Estimated by a model fitted to DFT

estimated HSE06 predicts that a complex of the Fe-on-Al substitution and the Al monovacancy at nearest-neighbour separation in corundum (Al2O3) (remark: shallow levels aren't counted) has a +2/+1 ionization level above the VBM of 0.61 eV.

ML-predicted HSE06 predicts that Cd on Hf's site next to Mo on Hf's site in monoclinic HfO2 has a reaction energy gain for Cd_Hf(-2) + Mo_Hf(0) → Cd_Hf–Mo_Hf(-2) of 0.14 eV.

estimated HSE06 gives interstitial Cu and the Fe-on-Ga substitution side by side in wurtzite GaN [P63mc] (remark: shallow levels aren't counted) a thermodynamic charge transition level (+2/+1) from the valence band of 0.73 eV.

surrogate HSE06 gives interstitial Cl next to interstitial O in wurtzite AlN an equilibrium binding energy at the valence band's top of 0.48 eV.

ML-predicted r2SCAN gives Sn_Si + V_Si complex with charge -2 in silicon an activation energy for migration of 1.57 eV.

ML-r2SCAN meta-GGA predicts that vacancy-mediated vanadium diffusion on the silicon sublattice in 3C-silicon carbide (charge state 0) has a migration barrier of 4.86 eV.

ML-estimated HSE06 gives a single N atom replacing O with I substituting for O as its nearest neighbour in rutile GeO2 (remark: shallow levels aren't counted) a ε(+3/+2) above the valence band maximum of 0.38 eV.